Calculated results with some random noise added

monoclinic HfO2, pair made of S on the O site and N on the O site; approximate HSE06 (remark: N_O–S_O(+7) has rearranged away from the named sites; N_O–S_O(+7) may not be converged; N_O–S_O(+5) may not be converged; a level of N_O–S_O may be missing); (5+/7+) charge transition level above the VBM 1.29 eV
beta-Ga2O3 (No. 12), pair made of Zn on the Ga site and Li on the Ga site; approximate HSE06 (remark: the host may rearrange around Li_Ga–Zn_Ga(+1)); (0/1+) charge transition level above the VBM 1.5 eV
Si, pair made of interstitial F and an In substitutional; approximate HSE06; E_bind (neutral defects, positive means attraction) 2.02 eV
zinc-blende SiGe, pair made of interstitial H and a Si vacancy, ordered alloy phase; approximate HSE06; E_bind (V_Si^{×} + H_i′ → (V_Si-H_i)′, positive means attraction) 2.08 eV
α-quartz SiO2 (P3221), Ga on Si's site next to Ga on Si's site; approximate HSE06 (remark: the host may rearrange around Ga_Si–Ga_Si(+1)); (0/1+) charge transition level below the CBM 7.14 eV
C (Fd-3m), As on C's site next to B on C's site; approximate HSE06; E_bind (neutral defects, positive means attraction) 6.31 eV
BN (F-43m), Fe migration by the vacancy mechanism, zinc-blende, on B's site, paired with a vacancy of B, charge -3, unpaired electrons: 1; approximate HSE06; migration barrier for 3D diffusion 5.05 eV
4H-SiC (No. 186), pair made of interstitial F and B on the C site; approximate HSE06; E_bind (B_C^{×} + F_i^{•} → (B_C-F_i)^{•}, positive means attraction) 1.69 eV
corundum (Al2O3), pair made of Si on the Al site and Ca on the Al site; approximate HSE06; E_bind (Ca_Al′ + Si_Al^{•} → (Ca_Al-Si_Al)^{×}, positive means attraction) 1.03 eV
HfZrO4 (No. 7), pair made of Y on the Zr site and Sr on the Hf site, ordered alloy phase; approximate HSE06 (remark: the host may rearrange around Sr_Hf–Y_Zr(0)); (1-/0) charge transition level above the VBM 1.68 eV
BeO (No. 186), Ta_i diffusion, wurtzite, q = +2, unpaired electrons: 1; approximate r²SCAN; E_m in the (0 0 1) plane 1.85 eV